Neural-network predictions for possibly hypothetical materials (not first-principles results).

We ran ML-r²SCAN on Mn2Rh5InB2 in P4/mbm, #127 and found that its bulk modulus is 203 GPa. When Y2MnBBi in C2, #5 is calculated with ML-r²SCAN, the bulk modulus is 66 GPa.